formula, symmetry, theory, energy of the lowest plasmon mode [eV]
ZnSn3Al4, Pmna, ML-r²SCAN, 14.4